Approximate values from a learned model for possibly hypothetical materials (not first-principles results).

PbF2(110) (fluorite structure) covered by Sn(100) by ML-r²SCAN+rVV10 (remark: this method failed a lab check) → work of adhesion (at most twice the metal's surface energy) 0.358 J/m²